Pm-3m BaZrO3(100) on Pm-3m RbAu(110)
functional: ML-r²SCAN+rVV10 with HSE06 band edges
valence band offset (BaZrO3 relative to RbAu): -2.93 eV

Fd-3m Co3O4(100) on Cmc2_1 SrBi2Ta2O9(100)
functional: ML-r²SCAN+rVV10
remark: this method failed a lab check
work per unit area to separate the interface into two free surfaces: 2.35 J m-2

ZrMn3 (P4/nmm)
functional: ML-r2SCAN meta-GGA
modulus of elasticity in shear: 58 GPa

monoclinic EuMg3ZrScAu4 (Cm)
functional: ML-r2SCAN meta-GGA
ΔH_f: -0.67 eV atom⁻¹

YEr3S6 (P21/m), at 300 K
functional: ML-r2SCAN meta-GGA
κ_L (isotopically pure): 3.5 W m-1 K-1

melt-quenched amorphous Hf0.96Ge0.04OxNy (N/(N+O) = 0.33)
functional: ML-r²SCAN+rVV10
remark: a learned potential made the glass
ρ: 9.78 g/cm^3

Pd2As/Si(111) stack
functional: ML-r2SCAN meta-GGA
areal energy density of the interface: -0.36 J m-2

β-In0.5Ga1.5O3–β-Ga2O3 heterointerface on β-Al1.25Ga0.75O3(010)
functional: an ML model of a dielectric-dependent hybrid + SOC
remark: this method failed a lab check
conduction band offset (β-Ga2O3 relative to β-In0.5Ga1.5O3): 0.61 eV

monoclinic W9Se6S11 (C2/m)
functional: ML-r²SCAN+rVV10
hole effective mass: 0.94 m_e

CdInPS (R3m), Nb on In's site
functional: an ML model of the study of a defect (r²SCAN+rVV10, against HSE06's band edges)
remark: further charges may be stable
defect formation energy for a midgap Fermi level, minimized over the allowed atomic chemical potentials: 2.17 eV

orthorhombic Ba3Al5(010) slab (Fdd2)
functional: ML-RPBE
E_ad of N using RPBE: -1.24 eV

melt-quenched amorphous Ge19P50Sb31
functional: ML-r²SCAN+rVV10
remark: a learned potential made the glass
Young's modulus (Y): 40.5 GPa

TaMoN/AlGaAs2(110) stack
functional: ML-r2SCAN meta-GGA
areal energy density of the interface: 0.52 J m-2

orthorhombic KRbCdZrTe4 (Fdd2), temperature: 300
functional: ML-r²SCAN+rVV10
isotope-pure κ_ph at T = 300 K, averaged over directions (BTE, r2SCAN): 0.307 W m-1 K-1

P4_2/ncm AuI(001) on Fm-3m NaCl(100)
functional: ML-r²SCAN+rVV10
remark: this method failed a lab check
work per unit area to separate the interface into two free surfaces: 0.18 J m-2

Tb2FeSn4 (Amm2), (010) surface
functional: ML-RPBE
E_ad of N using RPBE: -0.49 eV

cubic Cu (Fm-3m), Mg as a dilute alloying solute
functional: ML-r2SCAN meta-GGA
enthalpy of solution from the pure element: 0.07 eV

monolayer PtSe2 on Sn(101)
functional: ML-r²SCAN+rVV10 with HSE06 band edges
remark: this method failed a lab check
electron barrier height: 0.73 eV

C32H30N2O8 (P1)
functional: ML-r²SCAN+rVV10
conduction-band effective mass: 8.0 m_e

amorphous SiO2/HfO2 stack with an oxide layer whose cations are 75% germanium and 25% barium
functional: ML-r2SCAN meta-GGA
remark: a learned potential made the glass; this method failed a lab check; the HfO2 is largely crystalline
threshold voltage shift: -0.517 V

PbHoC3Si3O13 (P3)
functional: ML-r2SCAN meta-GGA
modulus of elasticity in shear: 34.4 GPa

P4/mbm RbAlF4(001) covered by Pnma BaBr2(001)
functional: ML-r²SCAN+rVV10 with HSE06 band edges
valence band offset (BaBr2 relative to RbAlF4): 2.72 eV

P6_3/mmc MoTe2(0001) covered by Ama2 Sr2GeSe4(010)
functional: ML-r²SCAN+rVV10 with HSE06 band edges
valence band offset (Sr2GeSe4 relative to MoTe2): 0.10 eV

orthorhombic Th2Se3 (Pnma), neutral thorium vacancy defect (VTh), Th-rich regime
functional: ML-r²SCAN+rVV10
defect formation energy: 2.07 eV

C12H19N3O3 (P21)
functional: ML-r2SCAN meta-GGA
isotope-pure κ_ph at T = 300 K, averaged over directions (BTE, r2SCAN): 1.29 W m-1 K-1

P6_3mc InN(11-20) on P3_221 SiO2(10-11), lattice match 2
functional: ML-r²SCAN+rVV10
remark: this method failed a lab check
work per unit area to separate the interface into two free surfaces: 2.15 J m-2

monoclinic Na2Al2SnS6 (C2/m)
functional: ML-r2SCAN meta-GGA
bulk modulus: 46.4 GPa

monoclinic Lu(OH)2Br (P2_1/m)
functional: ML-r²SCAN and r²SCAN+rVV10
static dielectric constant: 9.5

In0.5625Ga0.4375As–MgSe0.625Te0.375 heterointerface on GaSb(001)
functional: ML-HSE06 + SOC
remark: this method failed a lab check
valence band offset (In0.5625Ga0.4375As relative to MgSe0.625Te0.375): 1.14 eV

cubic Mn3Cr2Ge3O12 (Ia-3d)
functional: ML-HSE06 hybrid DFT
optical dielectric constant: 3.84

film of Pnma PtSi(100) on P6_3cm GdAlO3(10-10)
functional: ML-r²SCAN+rVV10 with HSE06 band edges
remark: this method failed a lab check; 4f levels left out
electron barrier height: 2.28 eV

amorphous As22Ge21S57
functional: ML-HSE06 hybrid DFT
remark: a learned potential made the glass
predicted band gap excluding tail states: 2.70 eV